Machine-learning estimates, not calculations

compound  method  remark  result
antifluorite K2S(111)/cubic Na2S(110) stack  surrogate r2SCAN+rVV10  -  work per unit area to separate the interface into two free surfaces 0.38 J m-2
TiAl3-type NbGa3(112)/cubic GaAs(110) stack  surrogate r2SCAN+rVV10  this method failed a lab check: work of separation  work per unit area to separate the interface into two free surfaces 1.29 J m-2
hexagonal Ta4AlC3(0001)/cubic InSb(110) stack  surrogate r2SCAN+rVV10  this method failed a lab check: work of separation  work per unit area to separate the interface into two free surfaces 2.3 J m-2
cubic GaP(100)/trigonal Ho2O2Se(01-11) stack  surrogate r2SCAN+rVV10  -  work per unit area to separate the interface into two free surfaces 0.8 J m-2
hexagonal Zn(0001)/hexagonal TaB2(10-12) stack  surrogate r2SCAN+rVV10  -  work per unit area to separate the interface into two free surfaces 2.75 J m-2
trigonal La2O2S(01-11)/trigonal CaI2(0001) stack  surrogate r2SCAN+rVV10  -  work per unit area to separate the interface into two free surfaces 0.24 J m-2
Nb(110) on NiSi(011)  surrogate r2SCAN+rVV10  this method has passed no lab check, and failed one on pairs that react  reversible work per unit area to separate the interface into two free surfaces 3.83 J m-2
R-3 ZnSnF6(11-20) on Fm-3m Rb2Se(111)  surrogate r2SCAN+rVV10  -  work per unit area to separate the interface into two free surfaces 0.58 J m-2
Pm-3m LiTl(110) on I4/mmm MoSi2(001)  surrogate r2SCAN+rVV10  -  work per unit area to separate the interface into two free surfaces 1.67 J m-2
D8m W5Si3(101)/rhombohedral Ga2O3(01-12) stack  surrogate r2SCAN+rVV10  this method failed a lab check: work of separation  work per unit area to separate the interface into two free surfaces 2.4 J m-2
In(101) on zinc blende-structured SiC(110)  surrogate r2SCAN+rVV10  this method failed its lab check  reversible work per unit area to separate the interface into two free surfaces 1.93 J m-2
P63/mmc TaS2(0001) on P-62m Pd2Ge(11-21)  surrogate r2SCAN+rVV10  -  work per unit area to separate the interface into two free surfaces 1.09 J m-2
orthorhombic YSi(001)/tetragonal MgSiAs2(110) stack  surrogate r2SCAN+rVV10  this method failed a lab check: work of separation  work per unit area to separate the interface into two free surfaces 1.49 J m-2
P-31m Li2ZrF6(10-10) on P42/mnm GeO2(100)  surrogate r2SCAN+rVV10  -  work per unit area to separate the interface into two free surfaces 0.37 J m-2
cubic LaB6(111)/trigonal HfTe2(0001) stack  surrogate r2SCAN+rVV10  -  work per unit area to separate the interface into two free surfaces 0.52 J m-2
cubic Fe(110)/cubic InP(111)B stack  surrogate r2SCAN+rVV10  this method failed a lab check: work of separation  work per unit area to separate the interface into two free surfaces 2.85 J m-2